{"formula": "BiNbTe4", "sg": "P-1", "case": "(010) surface", "xc": "ML-DFT-r2SCAN", "directionally averaged tensile surface stress [N/m]": 0.1}